Machine-learning estimates for possibly hypothetical materials (not simulated directly)

ML-r2SCAN+rVV10 run on Cu2InSbS4 (Cm) finished: mean electron mass = 0.45 electron masses